These calculated values have been blurred a little, so none is exact.

At the approximate HSE06 level, the metastable E_CBM - E(2-/3-) for the (Oᵢ + Hᵢ) complex in α-alumina (R-3c) (remark: the host may rearrange around H_i–O_i(-3)) is 2.60 eV.
Turning to the junction between Si₀.₈₇₅Ge₀.₀₆₂₅Sn₀.₀₆₂₅ and Si₀.₃₄₃₇₅Ge₀.₆₅₆₂₅, coherently strained to (001)-oriented Si₀.₄₀₆₂₅Ge₀.₅₉₃₇₅, the approximate HSE06 + SOC electron barrier from the first layer into the second layer amounts to 0.45 eV.
We report the approximate r²SCAN upper-bound estimate of the three-dimensional migration energy barrier for Cl interstitial migration in alumina (C2/m, θ-phase, q=+1) as 2.48 eV.
Approximate HSE06 + SOC predicts the electron barrier from the first layer into the second layer for the junction between Hg₀.₁₂₅Cd₀.₈₇₅Se and Hg₀.₁₈₇₅Zn₀.₈₁₂₅Se₀.₈₁₂₅Te₀.₁₈₇₅, coherently strained to (001)-oriented Hg₀.₁₈₇₅Mg₀.₈₁₂₅Se to be 0.48 eV.
